# Surrogate-model predictions for possibly hypothetical materials (not calculations)

* GeSeS (space group P2₁/c), chlorine-on-sulfur substitution: ML-HSE06 hybrid DFT (remark: further charges may be stable) E(0/-) - E_VBM 1.69 eV